Estimated by a model fitted to DFT

ML-r2SCAN+rVV10 gives lead bromide (001) [Pnma] covered by titanium carbide (100) [Fm-3m] (remark: this method failed a lab check: work of separation) a work of separation W_sep of 0.43 J/m². ML-r2SCAN+rVV10 gives vanadium aluminum carbide (0001) [P6_3/mmc] covered by rhenium (10-10) [P6_3/mmc] a work of separation W_sep of 5.71 J/m². ML-r2SCAN+rVV10 predicts that P63/mmc PdTe(10-10) on F-43m ZnSe(110) (remark: this method failed a lab check: work of separation) has a work of separation W_sep of 0.63 J/m². ML-r2SCAN+rVV10 predicts that MgPd (111) [Pm-3m] covered by platinum (111) [Fm-3m] has a work of separation W_sep of 3.48 J/m². ML-r2SCAN+rVV10 predicts that Ir4Si5 (001) [P2_1/m] covered by BaAg2 (011) [Imma] has a work of separation W_sep of 1.87 J/m². ML-r2SCAN+rVV10 gives C2/m TaTe2(20-1) on Pm-3m LaMg(111) a work of separation W_sep of 1.56 J/m². ML-r2SCAN+rVV10 gives lithium bromide (110) [Fm-3m] covered by copper niobium selenide (100) [P-43m] a work of separation W_sep of 0.5 J/m². ML-r2SCAN+rVV10 gives P213 PtAl(111) on P-3m1 Ba5Nb4O15(0001) (remark: this method failed a lab check: work of separation) a work of separation W_sep of 1.13 J/m². ML-r2SCAN+rVV10 gives cesium hexachloroplatinate (111) [Fm-3m] covered by strontium nitride iodide (0001) [R-3m] a work of separation W_sep of 0.13 J/m². ML-r2SCAN+rVV10 gives rubidium chloride (110) [Fm-3m] covered by palladium (111) [Fm-3m] (remark: this method failed a lab check: work of separation) a work of separation W_sep of 0.52 J/m². ML-r2SCAN+rVV10 predicts that B-terminated molybdenum diboride (0001) (rhombohedral molybdenum diboride structure) with a nickel (111) overlayer (remark: this method has passed no lab check, and failed one on pairs that react) has a work of separation W_sep of 4.54 J/m². ML-r2SCAN+rVV10 predicts that Cmcm HfSi2(010) on Pm-3n V3Sb(111) has a work of separation W_sep of 4.03 J/m².